Rough figures, taken from calculations and perturbed at random

## ZnO, mobile interstitial Cu in the +1 charge state, wurtzite
approximate r2SCAN results
rate-limiting migration barrier (within the (0 0 1) plane): 0.48 eV

## α-Al2O3, La substituting for Al directly beside substitutional Ga on the Al site
approximate HSE06 results
binding energy (positive if they attract) (Fermi level at the valence band's top): -0.36 eV

## GeO2, mobile interstitial Si with charge 0, α-quartz
approximate HSE06 results
remark: r2SCAN's barrier changed by +0.45 eV from the smaller supercell to the larger, so it may not be converged in the cell's size; In r2SCAN a form with the displaced host atom further from the guest, or the host further rearranged, lies up to 0.1 eV below the lowest compact form; At the highest saddle the closed shell isn't the lowest electronic state
migration energy (in all three dimensions): 3.76 eV

## wurtzite GaN, complex of arsenic in place of one nitrogen atom and substitutional indium on the gallium sublattice
approximate HSE06 results
ε(+1/0) above the valence band maximum: 0.22 eV

## In2O3 (Ia-3), B_In-V_In pair with charge -3, bixbyite
approximate r2SCAN results
long-range migration barrier (in all three dimensions): 2.35 eV

## HfZrO4 (Pc), Ga_Hf substitution next to Mg at a Hf site, an ordered alloy
approximate HSE06 results
remark: the host may rearrange around Ga_Hf–Mg_Hf(0); the host may rearrange around Mg_Hf(0)
neutral binding energy: 1.65 eV

## o-HfO2 (Pca21), Si_Hf substitutional defect and the C-on-O substitution on neighbouring sites
approximate HSE06 results
+4/+2 level, VBM-referenced: 3.22 eV

## zinc-blende GaP (F-43m), tellurium in place of one phosphorus atom beside sulfur in place of one phosphorus atom
approximate HSE06 results
binding energy (positive if they attract) (S_P(+1) + Te_P(+1) → S_P–Te_P(+2)): -0.32 eV

## Si2N2O, +1 state of As_N–V_N pair, orthorhombic
approximate r2SCAN results
remark: The program warned of excitonic_instability at the lowest form or on the highest hop, so an electronic state may not be the lowest; At the highest saddle the closed shell isn't the lowest electronic state
diffusion barrier (along [0 0 1]): 4.26 eV

## GaSb (F-43m), B migration by the vacancy mechanism, zinc-blende, on Ga's site, paired with a vacancy of Ga, charge -3
approximate HSE06 results
migration enthalpy (in all three dimensions): 2.97 eV

## monoclinic Ga2O3, Ge atom occupying a Ga site next to an O_i interstitial
approximate HSE06 results
(+1/-1) level measured from the valence band maximum: 2.32 eV

## La2O3 (P-3m1), interstitial In diffusion, hexagonal, charge +1
approximate HSE06 results
long-range migration barrier (within the (0 0 1) plane): 0.52 eV